Calculated results with some random noise added

| Crystal | Space group | System | Functional | Remark | Result |
|---|---|---|---|---|---|
| quartz (silica) | P3_221, trigonal | defect pair of fluorine at an interstitial site and substitutional sulfur on the oxygen site (F_i–S_O) | approximate HSE06 hybrid DFT | F_i can rearrange into a lower defect | pairing energy (energy cost of separating the pair) for S_O[0] + F_i[−1] ⇌ (S_O–F_i)[−1] 0.38 eV |
| ordered Hf0.5Zr0.5O2 | Pc, monoclinic | oxygen divacancy (V_O–V_O), ordered alloy phase | approximate HSE06 hybrid DFT | - | transition level ε(0/−2) measured down from the CBM 0.3 eV |
| baddeleyite (zirconia) | - | defect pair of substitutional niobium on the zirconium site and substitutional chlorine on the oxygen site (Nb_Zr–Cl_O) | approximate HSE06 hybrid DFT | - | transition level ε(−1/−2) measured from the VBM 5.14 eV |
| corundum (alumina) | - | defect pair of substitutional zirconium on the aluminum site and substitutional yttrium on the aluminum site (Zr_Al–Y_Al) | approximate HSE06 hybrid DFT | some electrons of Y_Al–Zr_Al(-3) may be the host's own | pairing energy (energy cost of separating the pair) for EF at the CBM 1.42 eV |
| CaF2 | Fm-3m | Zn migration by the vacancy mechanism, fluorite-type, on Ca's site, paired with a vacancy of Ca, charge -2 | approximate r2SCAN meta-GGA | - | 3D migration barrier 1.74 eV |
| 4H-silicon carbide | - | defect pair of a vacancy on the silicon sublattice and substitutional aluminum on the silicon site (V_Si–Al_Si) | approximate HSE06 hybrid DFT | Al_Si–v_Si(-4) may not be converged; Al_Si–v_Si can rearrange into a lower defect | transition level ε(−3/−4) measured down from the CBM 0.55 eV |
| zinc-blende gallium phosphide | F-43m, cubic | defect pair of hydrogen at an interstitial site and substitutional nitrogen on the phosphorus site (H_i–N_P) | approximate HSE06 hybrid DFT | - | transition level ε(+1/0) measured from the VBM 1.34 eV |
| polar orthorhombic hafnium oxide | Pca2_1, orthorhombic | defect pair of substitutional yttrium on the hafnium site and substitutional tantalum on the hafnium site (Y_Hf–Ta_Hf) | approximate HSE06 hybrid DFT | - | pairing energy (energy cost of separating the pair) for Ta_Hf[+1] + Y_Hf[0] ⇌ (Ta_Hf–Y_Hf)[+1] 0.15 eV |
| diamond-cubic carbon | Fd-3m, cubic | tin interstitial migration, q = 0, unpaired electrons: 2 | approximate HSE06 hybrid DFT | If the spin changes on the way, to 0 unpaired electrons, the barrier in r2SCAN could be as low as 5.76 eV; If the spin changes on the way, to 0 unpaired electrons, the barrier in HSE06 could be as low as 5.79 eV; In r2SCAN, in the smaller cell, this record's own spin lies at only 5.92 eV at the highest saddle of the path with 0 unpaired electrons | 3D migration barrier 7.17 eV |
| IGZO | P2/m, monoclinic | defect pair of fluorine at an interstitial site and substitutional aluminum on the zinc site (F_i–Al_Zn), ordered alloy phase | approximate HSE06 hybrid DFT | F_i can rearrange into a lower defect | pairing energy (energy cost of separating the pair) for neutral pair from neutral constituents 2.41 eV |
| c-silicon | - | defect pair of a substitutional zinc impurity and a substitutional platinum impurity (Zn_Si–Pt_Si) | approximate HSE06 hybrid DFT | - | transition level ε(0/−1) measured from the VBM 1.17 eV |
| wurtzite gallium nitride | - | substitutional boron on the gallium site (B_Ga) | approximate HSE06 hybrid DFT | - | transition level ε(+1/0) measured down from the CBM 3.14 eV |
| zinc-blende SiGe | F-43m | P on Ge's site next to interstitial O, an ordered alloy | approximate HSE06 hybrid DFT | - | pairing energy (energy cost of separating the pair) for P_Ge[+1] + O_i[0] ⇌ (P_Ge–O_i)[+1] 0.36 eV |
| β-gallium oxide | - | defect pair of substitutional nitrogen on the oxygen site and substitutional iron on the gallium site (N_O–Fe_Ga) | approximate HSE06 hybrid DFT | - | pairing energy (energy cost of separating the pair) for neutral pair from neutral constituents 0.09 eV |
| C-type yttrium oxide | - | defect pair of substitutional hafnium on the yttrium site and substitutional aluminum on the yttrium site (Hf_Y–Al_Y) | approximate HSE06 hybrid DFT | - | transition level ε(+2/+1) measured from the VBM 1 eV |
| diamond-cubic Ge | Fd-3m | Sn on Ge's site next to interstitial Li | approximate HSE06 hybrid DFT | - | pairing energy (energy cost of separating the pair) for Sn_Ge[0] + Li_i[+1] ⇌ (Sn_Ge–Li_i)[+1] -0.04 eV |
| wurtzite zinc oxide | P6_3mc, hexagonal | fluorine interstitial migration, q = -1 | approximate HSE06 hybrid DFT | - | energy barrier for migration within the (0 0 1) plane 0.51 eV |
| wurtzite aluminum nitride | P6_3mc, hexagonal | vacancy-assisted diffusion of substitutional oxygen on nitrogen sites, q = +2 | approximate r2SCAN meta-GGA | The guest and the vacancy have formal charges of one sign, so they may repel, and be kept together only by the definition | energy barrier for migration within the (0 0 1) plane 4.81 eV |
| beta-silicon nitride | - | defect pair of substitutional magnesium on the silicon site and substitutional carbon on the nitrogen site (Mg_Si–C_N) | approximate HSE06 hybrid DFT | C_N–Mg_Si(+3) can rearrange into a lower defect; C_N–Mg_Si can rearrange into a lower defect | transition level ε(+3/+2) measured from the VBM 0.05 eV |
| 2H-WSe2 | P63/mmc | N on Se's site next to P on Se's site | approximate HSE06 hybrid DFT | - | pairing energy (energy cost of separating the pair) for EF at the VBM 0.09 eV |
| cubic boron nitride | - | hydrogen at an interstitial site (H_i) | approximate HSE06 hybrid DFT | - | transition level ε(0/−1) measured from the VBM 3.74 eV |
| rock-salt magnesium oxide | - | defect pair of substitutional titanium on the magnesium site and substitutional lithium on the magnesium site (Ti_Mg–Li_Mg) | approximate HSE06 hybrid DFT | - | pairing energy (energy cost of separating the pair) for Li_Mg[−1] + Ti_Mg[+1] ⇌ (Li_Mg–Ti_Mg)[0] 0.35 eV |